All values below are estimates from a machine-learned model of what the named method would give, not calculations or measurements. Some random noise has been added.

In ML-r2SCAN, the segregation energy per dopant atom associated with an interstitial Cu atom at the boundary between SiGe(001) and a film of lanthanum monogermanide (remark: an idealized interface) is -1.45 eV.
Going by ML-r2SCAN, the segregation energy (dopant energy at the best interface site minus that inside the semiconductor) for substitutional Ge on the Si site at the plane of contact between rhodium (fcc) and silicon(001) (remark: an idealized interface) should be 0.3 eV.
In ML-r2SCAN, the segregation energy (energy change on moving the dopant from inside the semiconductor to its most stable interface site) associated with the Hf0.9Si0.1O1.45N0.36/SiGe(001) heterointerface hosting a single S atom replacing Si (remark: an idealized interface; a learned potential made the glass) is -1.6 eV.
Result for ScCu (relaxed from COD 1523972) on silicon(001) with Ge at a site normally held by Si at the interface (remark: an idealized interface), ML-r2SCAN level, interfacial segregation energy (energy at the preferred interface site, taking the semiconductor interior as zero): about -0.1 eV.
For interstitial Cr at the interface of titanium monoselenide on silicon(001) (remark: an idealized interface), we find the ML-r2SCAN interface segregation energy to be -0.4 eV.
The ML-r2SCAN prediction for the best-site segregation energy (interface minus semiconductor interior) of C occupying one Si site at the buried interface of gallium (α-gallium)-covered silicon(001) (remark: an idealized interface) is about -0.82 eV.
Here the dopant segregation energy for Al at a site normally held by Si at the interface between osmium and silicon(110) (remark: an idealized interface) is given by ML-r2SCAN as -1.8 eV.
ML-r2SCAN | one Sn atom in place of a host Si atom at the junction of Ta2AlC and silicon(111) (remark: an idealized interface) | bulk-to-interface segregation energy | -0.2 eV
In this work, the segregation energy (minimum dopant energy over interface sites minus its energy within the semiconductor) for Sb occupying one Si site at the buried interface of hafnium digermanide-covered silicon(001) (remark: an idealized interface) at the ML-r2SCAN level is -1.2 eV.
